Estimates for ideal, clean interfaces

We ran ML-predicted r2SCAN+rVV10 on the trigonal CaMg<sub>2</sub>Bi<sub>2</sub>(0001)/rhombohedral RbSmS<sub>2</sub>(10-14) interface and found that its work of separation is 0.83 J/m².
We ran ML-predicted r2SCAN+rVV10 on the hexagonal ZrB<sub>2</sub>(0001)/cubic ScAs(100) interface and found that its work of separation is 2.93 J/m².
We ran ML-predicted r2SCAN+rVV10 on the orthorhombic Hf<sub>3</sub>AlN(021)/monoclinic Ta<sub>2</sub>O<sub>5</sub>(110) interface (remark: this method failed a lab check: work of separation) and found that its work of separation is 2.24 J/m².
We ran ML-predicted r2SCAN+rVV10 on I-42d SiO2(101) on P63/mmc Na3P(10-10) and found that its work of separation is 2.31 J/m².
When the cubic NiMnSb(111)/tetragonal ZnF<sub>2</sub>(110) interface is calculated with ML-predicted r2SCAN+rVV10 (remark: this method failed a lab check: work of separation), the work of separation is 1.47 J/m².
When Fm-3m LaSe(100) on P6/mmm NbAu2(10-10) is calculated with ML-predicted r2SCAN+rVV10, the work of separation is 2.09 J/m².
We ran ML-predicted r2SCAN+rVV10 on the cubic YSb(100)/tetragonal Cu<sub>2</sub>CdSiTe<sub>4</sub>(001) interface (remark: this method failed a lab check: work of separation) and found that its work of separation is 0.99 J/m².
When the cubic FeNi<sub>3</sub>(111)/tetragonal Ba<sub>2</sub>TiSi<sub>2</sub>O<sub>8</sub>(100) interface is calculated with ML-predicted r2SCAN+rVV10 (remark: this method failed a lab check: work of separation), the work of separation is 1.01 J/m².
When the Fe2P-type Pd<sub>2</sub>Si(11-21)/hexagonal Zr(10-11) interface is calculated with ML-predicted r2SCAN+rVV10, the work of separation is 3.8 J/m².
We ran ML-predicted r2SCAN+rVV10 on Fm-3m CaSe(100) on P213 RuSi(100) and found that its work of separation is 1.06 J/m².
When Fm-3m HfC(100) grown on P63/mmc BaNiO3(11-20) is calculated with ML-predicted r2SCAN+rVV10 (remark: this method failed a lab check: work of separation), the work of separation is 1.62 J/m².
When the cubic YZn(110)/monoclinic AlNbO<sub>4</sub>(001) interface is calculated with ML-predicted r2SCAN+rVV10 (remark: this method failed a lab check: work of separation), the work of separation is 1.26 J/m².
We ran ML-predicted r2SCAN+rVV10 on I4/mcm Ta2B(101) on Fm-3m Pt(110) and found that its work of separation is 7.06 J/m².
We ran ML-predicted r2SCAN+rVV10 on the L12 TmIn<sub>3</sub>(110)/hexagonal LiO(11-20) interface (remark: this method failed a lab check: work of separation) and found that its work of separation is 3.23 J/m².
We ran ML-predicted r2SCAN+rVV10 on Cmcm Y3Ge4(001) on I4/mcm Mo5Si3(101) and found that its work of separation is 2.88 J/m².
When Os(0001) deposited on Ta-terminated TaB<sub>2</sub>(0001) is calculated with ML-predicted r2SCAN+rVV10 (remark: this method has passed no lab check, and failed one on pairs that react), the work of separation is 6.15 J/m².